Surrogate-model predictions

The Ti–vacancy pair moving on the Be sublattice in BeO (No. 186) (wurtzite, neutral charge state) was studied in ML-r2SCAN meta-GGA, where its migration barrier equals 2.31 eV. Interstitial As diffusion in SnO (No. 129) (tetragonal, 5+ charge state) was studied in ML-r2SCAN meta-GGA, where its migration barrier equals 1.37 eV. The Mg–vacancy pair moving on the Si sublattice in NiSi (No. 62) (orthorhombic) was studied in surrogate r2SCAN meta-GGA, where its migration barrier equals 1.91 eV. As on Mg's site next to interstitial Be in MgO (Fm-3m) was studied in estimated HSE06 hybrid DFT (remark: shallow levels aren't counted), where its transition level ε(5+/4+) measured from the VBM equals 1.39 eV. Within ML-predicted HSE06 hybrid DFT, La on Hf's site next to interstitial Co in monoclinic HfO2 (P21/c) is found to have a binding energy of the complex (La_Hf (q = -1) + Co_i (q = +1) -> (La_Hf-Co_i) (q = 0), positive if bound) of 0.51 eV. Si_Ge–Ca_Ge in alpha-quartz GeO2 was studied in ML-estimated HSE06 hybrid DFT (remark: shallow levels aren't counted), where its transition level ε(+/0) measured from the VBM equals 1.01 eV. A vacancy of N next to a vacancy of O in Si2N2O (Cmc21) was studied in ML-estimated HSE06 hybrid DFT, where its binding energy of the complex (V_N (q = +1) + V_O (q = +2) -> (V_N-V_O) (q = +3), positive if bound) equals -0.85 eV. Interstitial K diffusion in InP (1+ charge state) was studied in ML-predicted r2SCAN meta-GGA, where its migration barrier equals 1.16 eV. Within surrogate HSE06 hybrid DFT, the N–vacancy pair moving on the C sublattice in SiC (No. 216) (3C, neutral charge state) is found to have a migration barrier of 3.83 eV. Within ML-estimated HSE06 hybrid DFT, P on Zn's site next to Sc on Zn's site in InGaZnO4 (P2/m) (an ordered alloy) is found to have a binding energy of the complex (Fermi energy at mid-gap, positive if bound) of -0.69 eV. Hf migration by the vacancy mechanism in GaP (F-43m) (zinc-blende, on Ga's site, paired with a vacancy of Ga, charge -2) was studied in estimated HSE06 hybrid DFT, where its migration barrier equals 2.16 eV. O_i–As_Sc in C-type Sc2O3 was studied in surrogate HSE06 hybrid DFT (remark: shallow levels aren't counted), where its transition level ε(2+/0) measured from the VBM equals 1.64 eV.